compound	space group	functional	result
tetragonal Ag2 Ir4 Si1 Te3	P4̄m2	ML-r2SCAN	maximum plasma frequency 3.6 eV
orthorhombic Hg20 Ti3	Cmmm	ML-r2SCAN	F_vib(100 K) -2 meV per atom